Every entry in this file is a machine-learned estimate of what the listed functional would return, not a calculated or measured result. Some random noise has been added.

Estimated interfacial work of separation (both surfaces relaxed, impurity retained by the one that binds it more strongly) for the Fe (110)/BaO-ended BaSnO3 (001) interface after the addition of 3/4 ML of Zr (remark: this method failed a lab check: a work of adhesion's change between two substrates) (ML-r2SCAN+rVV10): 1.71 J m⁻².
With the ML-DFT-r2SCAN functional, the solute segregation energy (energy with the dopant at its preferred interface site less that with it in the semiconductor) for interstitial B at the a-TiO2/Ge (100) interface (remark: an idealized interface; a learned potential made the glass) works out to -5.22 eV.
Within the ML-DFT-HSE06 approximation, the sequential binding energy (energy with which the preformed neutral cluster holds one further neutral interstitial) for a single Ta interstitial added to a single P4V defect in diamond cubic Si (Fd3̄m) takes the value 1.62 eV.
ML-DFT-r2SCAN | one Al atom in place of a host Si atom at the interface that SiGe (110) forms with Y3Si5 (remark: an idealized interface) | segregation energy (dopant energy at the best interface site minus that inside the semiconductor) | -0.59 eV
Note that the ML-DFT-HSE06 association energy (neutral defects, positive if bound) for a molybdenum–niobium defect pair (Mo_Ge–Nb_Ge) in germanium is 1.75 eV.
When Al on the Ge sublattice at the Ge (100) face beneath a layer of a-HfO2 (remark: an idealized interface; a learned potential made the glass) is treated with ML-DFT-r2SCAN, the segregation energy (dopant energy at the best interface site minus that inside the semiconductor) is -2.1 eV.
The ML-DFT-HSE06 data give the association energy (neutral defects, positive means attraction) for interstitial fluorine next to cobalt incorporated on the indium sublattice (F_i–Co_In) in CuAu-I ordered In0.5Ga0.5As (ordered alloy) as about 0.67 eV.
When an As–Ag defect pair (As_La–Agᵢ) in rhombohedral lanthanum aluminium oxide is treated with ML-DFT-HSE06, the binding energy (positive if they attract) (between neutral defects) is 3.57 eV.
If you need the sequential binding energy (energy with which the preformed neutral cluster holds one further neutral interstitial) for interstitial Cl added to a dopant-vacancy complex of composition TeV in diamond cubic Si (Fd-3m), ML-DFT-HSE06 gives about 3.6 eV.
The ML-DFT-HSE06 pair binding energy (neutral pair from neutral constituents, positive = bound) for Pt on Ga's site next to Sb on As's site in CuAu-I ordered InGaAs2 (P-4m2, an ordered alloy) is 0.4 eV.
With ML-DFT-HSE06, the complex binding energy (sum of the two neutral formation energies minus that of the neutral pair) for an added B atom on top of the layer paired with a single C adatom at nearest-neighbour distance in 1L WSe2 is 1.1 eV.
ML-DFT-HSE06 puts the binding energy (positive if they attract) (between neutral defects) for oxygen-site carbon neighboring oxygen-site bismuth in cubic Y2O3 at 2.31 eV.
Entry for the LaNi3/Si (111) interface with one Co atom in an interstitial position (remark: an idealized interface): ML-DFT-r2SCAN solute segregation energy (energy with the dopant at its preferred interface site less that with it in the semiconductor) = -1.7 eV.
For the E_bind for neutral defects (energy released on pairing) for Br on Si's site next to interstitial Li in zinc-blende SiGe (F-43m, an ordered alloy), the ML-DFT-HSE06 value is about 0.91 eV.
Within the ML-DFT-HSE06 approximation, the Eb (energy released on pairing) for neutral pair from neutral constituents for a complex of substitutional Pd and substitutional Se in α-Ge takes the value about 2.18 eV.
